{"formula": "I4mm BaSrTi2O6(100) [perovskite (110)] on Fm-3m LaN(100)", "xc": "ML-r2SCAN+rVV10 with HSE06 band edges", "ΔEc (film relative to the substrate) [eV]": 0.31}
{"formula": "SrPd2In3", "sg": "Cmcm", "xc": "ML-DFT (r2SCAN)", "resistivity × MFP, worst axis [×10⁻¹⁶ Ω m²]": 22.5}